Estimated by a model fitted to DFT

## tetragonal Bi₂OS₂(001) on top of palmierite-type Ba₃P₂O₈(0001)
ML-estimated r2SCAN+rVV10 results
work of separation: 0.36 J/m^2

## fcc Cu(110) on top of wurtzite CuI(101̄0)
ML-estimated r2SCAN+rVV10 results
remark: this method failed a lab check: work of separation
work of separation: 1.28 J/m^2

## monoclinic Ga₂O₃(100) on top of trigonal BaZnO₂(011̄2)
ML-estimated r2SCAN+rVV10 results
work of separation: 1.41 J/m^2

## P42/nmc ZrO2(101) on F-43m AgI(110)
ML-estimated r2SCAN+rVV10 results
work of separation: 0.4 J/m^2